Estimates, from a fitted model

Columns: ML-estimated band-gap energy [eV]; ML-estimated polycrystalline bulk modulus [GPa]; ML-estimated formation enthalpy [eV/atom]
CeOF, 3.10 120 -4.15
K₂Sb₃CuSe₆, 1.22 24 -0.57
Na7VP4, 1.09 30 -0.59
Ni0.78Ca0.22Ga2O4, 3.89 200 -2.12
Ga₀.₀₅P₀.₀₃Se₀.₉₇Zn₀.₉₅, 2.52 64 -0.83
LiAl2NaSe4, 3.85 34 -1.27
CsCd(LaO₂)₃, 4.16 80 -3.00
CuBiBrO₂ (space group P2₁/m, no. 11), 1.71 46 -1.04
Ba₄Ge₃O₄, 1.24 52 -2.15
potassium thulium tin telluride KTmSnTe₄ (space group P2₁, no. 4), 0.97 18 -0.93
Sb1.88P0.12Te3 (space group Pnma), 0.43 32 -0.10
LiAgSe, 1.22 50 -0.73
AlAgGeSe₄, 2.22 38 -0.57
SrF₂H₁₂O₆, 7.33 29 -1.48
erbium gallium sulfide ErGaS₃, 2.83 59 -1.63
Bi₁.₆₅Br₉Cs₃Sb₀.₃₅, 2.51 13 -1.35